{"formula": "IrO2 (110)/single-layer WSi2N4 contact", "xc": "ML-r2SCAN+rVV10", "unrelaxed work of adhesion [J m⁻²]": 0.55}
{"formula": "Cu (100)/single-layer ZrSe2 contact", "xc": "ML-r2SCAN+rVV10", "unrelaxed work of adhesion [J m⁻²]": 1.08}